Properties predicted by machine learning for known or invented materials:

We ran an ML model of a dielectric-dependent hybrid + spin-orbit coupling on the β-Al0.25Ga1.75O3/β-Al1.25In0.25Ga0.5O3 heterojunction, pseudomorphic on β-In0.25Ga1.75O3(010) (remark: this method failed a lab check) and found that its electron barrier from the first layer into the second is 0.52 eV.
When a-Ge–Mg–Al–Sn–O (19.6 at.% Ge, 5.8 at.% Mg, 5.8 at.% Al, 5.1 at.% Sn and 63.8 at.% O) is calculated with ML-r²SCAN (remark: a learned potential made the glass), the static dielectric constant is 9.2.
When amorphous Si42K38Co20 oxide is calculated with ML-r²SCAN (remark: a learned potential made the glass), the static dielectric constant is 6.80.
We ran ML-r²SCAN on Sr7Pb3N2 (130) [Pmna] and found that its work function is 2.67 eV.